Surrogate-model predictions

Task: estimate the ML-HSE06 result for Ti on the Si sublattice adjacent to a single Cu interstitial in diamond cubic Si [Fd-3m].
Answer: binding energy (attraction positive) for Ti_Si(0) + Cu_i(+1) → Ti_Si–Cu_i(+1) 0.27 eV

Q: What does ML-estimated HSE06 give for Be on Al's site next to Ca on Al's site in alpha-Al2O3?
A: The binding energy (positive if they attract) (Be_Al(0) + Ca_Al(0) → Be_Al–Ca_Al(0)) is 1.14 eV.

Q: What does ML-predicted HSE06 give for one Au atom in place of a host Si atom with S occupying one C site as its nearest neighbour in 3C-SiC (remark: shallow levels aren't counted)?
A: The energy of the +1/0 transition above the valence band top is 0.61 eV.

Q: What does ML-predicted hybrid DFT (HSE06) give for interstitial Ni next to interstitial vanadium (V, which isn't a vacancy) in C [Fd-3m] (remark: shallow levels aren't counted)?
A: The (1+/0) charge transition level above the VBM is 3.21 eV.

Q: What does surrogate HSE06 give for a complex of substitutional Cl on the N sublattice and a Ta atom occupying an Al site in wurtzite AlN?
A: The energy released by the reaction Cl_N(+1) + Ta_Al(0) → Cl_N–Ta_Al(+1) is 1.38 eV.

Q: What does estimated HSE06 give for Ni on La's site next to Sn on La's site in A-La2O3?
A: The binding energy (positive if they attract) (Ni_La(-1) + Sn_La(-1) → Ni_La–Sn_La(-2)) is 0.29 eV.

Task: estimate the ML-HSE06 result for the nearest-neighbour pair of a vacancy left by a missing Zr atom and Ba occupying one Hf site in Hf0.5Zr0.5O2 in hafnia's polar orthorhombic form, with Hf and Zr in alternate (001) planes.
Answer: binding energy associated with Ba_Hf(0) + v_Zr(-1) → Ba_Hf–v_Zr(-1) 2.29 eV

Q: What does ML-estimated HSE06 give for Si migration by the interstitial mechanism in YOF [R-3m] (rhombohedral, charge +2)?
A: The migration barrier is 1.51 eV.

Task: estimate the ML-predicted HSE06 result for a F atom occupying a P site paired with P on the In site in zinc-blende InP (remark: shallow levels aren't counted).
Answer: +1/0 ionization level above the VBM 1.02 eV

Q: What does ML-HSE06 give for Ni occupying one Sn site paired with a single Zn atom replacing Sn at nearest-neighbour distance in rutile SnO2?
A: The neutral-state association energy is 0.95 eV.

Q: What does ML-predicted HSE06 give for a single Zn atom replacing Si directly beside the B_Si substitutional defect in α-quartz SiO2?
A: The complex binding energy for total charge 0 is 1.55 eV.

Q: What does surrogate HSE06 give for the first-neighbour pair formed by substitutional Cd on the Hf site and the Ca-on-Hf substitution in monoclinic HfO2 (remark: shallow levels aren't counted)?
A: The ε(-1/-2) − E_V is 1.23 eV.

Q: What does ML-estimated HSE06 give for the Be_i defect directly beside interstitial Cr in 2H-WSe2?
A: The binding energy, neutral complex from neutral partners is 1.01 eV.

Q: What does surrogate HSE06 give for N on O's site next to interstitial Cl in monoclinic ZrO2 (remark: shallow levels aren't counted)?
A: The transition level above valence band (+2/0) is 1.9 eV.

Task: estimate the surrogate r2SCAN result for migration of interstitial Ru in BN [P63/mmc] (hexagonal, charge +1).
Answer: migration barrier 0.56 eV

Task: estimate the ML-predicted r2SCAN result for the Ag_Ga-V_Ga pair, q = -1 in GaSb (zinc-blende).
Answer: rate-limiting migration barrier 1.67 eV

Q: What does estimated HSE06 give for the Y_Ga-N_i complex in cubic GaAs (remark: shallow levels aren't counted)?
A: The ε(+1/0) referenced to the valence band edge is 0.32 eV.

Task: estimate the ML-estimated HSE06 result for interstitial lutetium diffusion in LaAlO3 [R-3c] (rhombohedral, charge +3).
Answer: hopping barrier for long-range diffusion 2.17 eV

Task: estimate the estimated HSE06 result for the nearest-neighbour configuration of an interstitial Co atom and Be on the Ga sublattice in β-Ga2O3.
Answer: fixed-charge binding energy for Be_Ga(0) + Co_i(+2) → Be_Ga–Co_i(+2) 1.05 eV

Q: What does estimated HSE06 give for the Nb-on-Ti substitution immediately neighbouring one As atom in place of a host O atom in anatase TiO2 [I41/amd]?
A: The neutral-state association energy is 1.41 eV.

Task: estimate the ML-HSE06 result for Cl on N's site next to interstitial Be in wurtzite GaN [P63mc].
Answer: pair binding energy at total charge +2 0.31 eV

Task: estimate the ML-estimated HSE06 result for La on the Y site beside a Cd atom occupying an Y site in cubic Y2O3 [Ia-3] (remark: shallow levels aren't counted).
Answer: transition level above valence band (-1/-3) 5.48 eV

Task: estimate the ML-predicted HSE06 result for a complex of substitutional K on the Ge sublattice and Mg replacing a Ge atom in zinc-blende SiGe (an ordered alloy).
Answer: complex binding energy, K_Ge(0) + Mg_Ge(-2) → K_Ge–Mg_Ge(-2) 0.68 eV

Q: What does ML-r2SCAN give for I hopping via vacancies in MgO [Fm-3m] (rock-salt, on O's site, paired with a vacancy of O, charge +3)?
A: The rate-limiting migration barrier is 2.92 eV.

Task: estimate the estimated HSE06 result for the Sr-on-Ge substitution as a nearest neighbour of a single Zn atom replacing Ge in rutile GeO2 (remark: shallow levels aren't counted).
Answer: transition level above valence band (-3/-4) 2.74 eV

Task: estimate the estimated r2SCAN result for Pd on interstitial sites in charge state +3 in hafnon, HfSiO4.
Answer: migration barrier 0.87 eV

Task: estimate the ML-estimated HSE06 result for Fe_Sc with a neighbouring V_Sc, q = -2 in Sc2O3 (bixbyite).
Answer: migration enthalpy 2.36 eV

Q: What does ML-predicted HSE06 give for interstitially diffusing As in the -1 charge state in wurtzite BeO?
A: The migration energy is 1.32 eV.

Q: What does ML-estimated r2SCAN give for N atom at an interstitial site, q = -2 in zinc-blende GaP?
A: The migration barrier is 1.35 eV.

Task: estimate the estimated HSE06 result for a complex of Te on the Ge site and interstitial Mn in germanium.
Answer: binding energy (positive if they attract) (Te_Ge(+2) + Mn_i(0) + e⁻ → Te_Ge–Mn_i(+1)) 0.48 eV

Q: What does ML-estimated HSE06 give for interstitial Li diffusion in WS2 [P63/mmc] (bulk 2H, charge +1)?
A: The energy barrier for diffusion (excluding formation) is 0.55 eV.

Q: What does surrogate HSE06 give for Cl at a site normally held by Se directly beside one Ag atom in place of a host Zn atom in zinc-blende ZnSe [F-43m] (remark: shallow levels aren't counted)?
A: The transition level above valence band (+1/0) is 0.07 eV.